Estimated by a model fitted to DFT

- α-quartz GeO2, O on Ge's site next to a vacancy of Ge: surrogate HSE06 fixed-charge binding energy for O_Ge(0) + v_Ge(0) → O_Ge–v_Ge(0) 1.63 eV
- polar orthorhombic HfO2, complex of a Re_Hf substitution and Ti on the Hf site: ML-predicted HSE06 binding energy (positive if they attract) (Re_Hf(-4) + Ti_Hf(-2) → Re_Hf–Ti_Hf(-6)) -0.89 eV
- sinoite (Si₂N₂O), complex formed by vanadium in an interstitial position and substitutional indium on the silicon site: estimated hybrid DFT (HSE06) (remark: shallow levels aren't counted) transition level ε(0/+1) measured from the VBM 3.17 eV
- cubic In2O3, N substituting for O adjacent to the Y_In substitutional defect: ML-predicted HSE06 binding energy in the neutral charge state -0.2 eV
- AlN, S_N-V_N pair in the 0 charge state, wurtzite: estimated r2SCAN migration barrier 4.99 eV
- baddeleyite (ZrO2), Sc on Zr's site next to interstitial O: ML-estimated HSE06 (remark: shallow levels aren't counted) transition level for -1/-3 relative to the VBM 2.68 eV
- C (Fd-3m), complex of Au on the C sublattice and a single Mg atom replacing C at nearest-neighbour separation: ML-HSE06 binding energy (positive if they attract) (Au_C(0) + Mg_C(-1) → Au_C–Mg_C(-1)) 6.23 eV
- HfZrO4 (Pc), O occupying one Hf site immediately neighbouring the Sr-on-Hf substitution, an ordered alloy: surrogate HSE06 equilibrium binding energy at mid-gap 1.03 eV
- ZrSiO4 (I41/amd), Ba-on-Zr substitution next to the Na-on-Zr substitution: ML-HSE06 binding energy (positive if they attract) (Ba_Zr(0) + Na_Zr(0) → Ba_Zr–Na_Zr(0)) 1.41 eV
- diamond-cubic Ge, complex of the N_i defect and the C_Ge substitutional defect at nearest-neighbour separation: ML-estimated HSE06 binding energy (positive if they attract) (Fermi level at mid-gap) 0.98 eV
- hafnon, HfSiO4, complex of substitutional Al on the Hf sublattice and a Na atom occupying a Si site: ML-estimated HSE06 (remark: shallow levels aren't counted) transition level above valence band (-1/-2) 2.02 eV
- Ru (P63/mmc), Ru-site Be with an adjacent Ru vacancy, hcp: surrogate r2SCAN migration energy 1.65 eV